1. CuNi2Pt2 in Immm, No. 71, (112) facet: ML-r²SCAN r²SCAN adsorption energy of N 0.02 eV
2. Ta3NaN5 in Cmcm, No. 63, (010) facet: ML-RPBE ΔE_ads(OH) at the RPBE level -1.48 eV
3. Rh18Cr17 in C2/m, No. 12, (100) facet: ML-RPBE adsorption energy of atomic nitrogen at the GGA-RPBE level -1.11 eV
4. Ni2LuLi2 in I4/mmm, No. 139, (001) facet: ML-RPBE adsorption energy of atomic hydrogen at the GGA-RPBE level -0.33 eV
5. Zn2Cu4Y3 in Amm2, No. 38, (010) facet: an ML model of the study of adsorption in HSE06+D4 (starting from r2SCAN's structures) adsorption energy ΔE_N calculated with HSE06+D4 -1.94 eV
6. Sc2YSi4 in Cmcm, No. 63, (010) facet: an ML model of the study of adsorption in HSE06 (starting from r2SCAN's structures) fluorine adsorption energy calculated with the HSE06 hybrid functional -2.00 eV
7. PbPd2Rh2PtMn2 in Pmmn, No. 59, (010) facet: an ML model of the study of adsorption in HSE06 (starting from r2SCAN's structures) OH adsorption energy (HSE06) 0.39 eV
8. CuPt2S in Immm, No. 71, (130) facet: ML-r²SCAN E_ads of H2O (r2SCAN) -0.50 eV
9. Ca2NaC6S2 in P3m1, No. 156, (10-10) facet: an ML model of the study of adsorption in HSE06 (starting from r2SCAN's structures) OH adsorption energy (HSE06) -0.94 eV
10. La7S10 in Cc, (100) surface: ML-r²SCAN r²SCAN adsorption energy of H -0.72 eV
11. Ga3ZnY3 in C2/m, No. 12, (20-1) facet: an ML model of the study of adsorption in HSE06 (starting from r2SCAN's structures) hydrogen adsorption energy calculated with the HSE06 hybrid functional -0.50 eV
12. Al2CeCa in Fm-3m, No. 225, (110) facet: an ML model of the study of adsorption in HSE06+D4 (starting from r2SCAN's structures) adsorption energy ΔE_S calculated with HSE06+D4 -3.05 eV
13. BaNd2ZnS5 in I4/mcm, (114) surface: an ML model of the study of adsorption in HSE06+D4 (starting from r2SCAN+rVV10's structures) E_ads of CO (HSE06+D4) -0.55 eV
14. Co2SrO4 in P2_1/m, No. 11, (100) facet: ML-r²SCAN E_ads of CO (r2SCAN) -1.36 eV
15. Ca4PAt5 in C2/m, No. 12, (111) facet: ML-RPBE adsorption energy of atomic hydrogen at the GGA-RPBE level 0.70 eV
16. AgInGa6 in P2/c, (21-1) surface: ML-BEEF-vdW, on RPBE's structures ΔE_ads of H* (DFT, BEEF-vdW) 0.34 eV
17. BeSiP2 in Pna21, (111) surface: an ML model of the study of adsorption in HSE06+D4 (starting from r2SCAN's structures) adsorption energy ΔE_O calculated with HSE06+D4 -0.55 eV
18. SnSrBa in Pnma, No. 62, (101) facet: an ML model of the study of adsorption in HSE06 (starting from r2SCAN+rVV10's structures) sulfur adsorption energy calculated with the HSE06 hybrid functional -2.43 eV
19. La2Ti2O7 in C2/c, (100) surface: ML-RPBE adsorption energy of atomic hydrogen at the GGA-RPBE level 0.88 eV
20. SnZn3Sr2Ni2 in P-4m2, No. 115, (112) facet: an ML model of the study of adsorption in HSE06+D4 (starting from r2SCAN's structures) adsorption energy ΔE_F calculated with HSE06+D4 -2.18 eV
21. Ta3CrS6 in P6_322, No. 182, (0001) facet: ML-RPBE ΔE_ads(CO) at the RPBE level -1.32 eV
22. SnAuV4C2 in P-6m2, No. 187, (0001) facet: ML-RPBE ΔE_ads(CO) at the RPBE level -1.78 eV
23. Zr2TaPt in P4/mmm, (001) surface: ML-RPBE ΔE_ads(OH) at the RPBE level -1.67 eV
24. ordered Cs1.5Rb0.5MoO4 in P-3m1, No. 164, (01-12) facet: ML-RPBE adsorption energy of atomic chlorine at the GGA-RPBE level 0.70 eV
25. Mg12Cu2Ga7 in P-3, (0001) surface: ML-RPBE adsorption energy of atomic nitrogen at the GGA-RPBE level -0.13 eV
26. Rh7Fe2Gd3 in Pmmm, No. 47, (012) facet: an ML model of the study of adsorption in HSE06 (starting from r2SCAN+rVV10's structures) CO adsorption energy (HSE06) -2.58 eV
27. SrV3O in Pm-3m, No. 221, (100) facet: ML-RPBE adsorption energy of atomic nitrogen at the GGA-RPBE level -2.43 eV
28. W2Ir5Co4V4 in P3m1, No. 156, (10-10) facet: ML-RPBE adsorption energy of atomic carbon at the GGA-RPBE level 1.31 eV
29. Zn3CrN4 in I-42m, (100) surface: ML-RPBE ΔE_ads(OH) at the RPBE level 0.27 eV
30. Ga8V11 in P4_2/mmc, No. 131, (100) facet: an ML model of the study of adsorption in HSE06+D4 (starting from r2SCAN's structures) adsorption energy ΔE_H calculated with HSE06+D4 -1.35 eV
31. Cu5Pd10Se9S6 in C2, (13-1) surface: ML-RPBE ΔE_ads(OH) at the RPBE level 0.63 eV
32. V7OsB16 in P-6m2, (10-10) surface: an ML model of the study of adsorption in HSE06+D4 (starting from r2SCAN's structures) E_ads of OH (HSE06+D4) -1.39 eV